The numbers that follow are not calculations or measurements: all are machine-learned estimates of what the specified method would give. Some random noise has been added.

If you need the interface segregation energy for a single nickel interstitial at the Si(110) face beneath a layer of ScGe (remark: an idealized interface), ML-predicted DFT-r2SCAN gives -2.56 eV.
As for the Rh(111)/LaScO3(001) interface with sulfur at 9.7 atoms per nm² (remark: not checked against measurements), the separation energy per unit area (after relaxation, impurity kept on the side that minimizes the energy) with ML-predicted DFT-r2SCAN comes out at 0.0 J m⁻².
We consider an O self-interstitial paired with a Cd substitutional on Si in zircon (ZrSiO₄), for which the ML-predicted DFT-HSE06 binding energy (positive if they attract) (between neutral defects) is 1.6 eV.
The ML-predicted DFT-r2SCAN functional places the interfacial dopant segregation energy for one tantalum atom in an interstitial position at the interface that Ge(110) forms with HfAl3 (remark: an idealized interface) at about -2.83 eV.
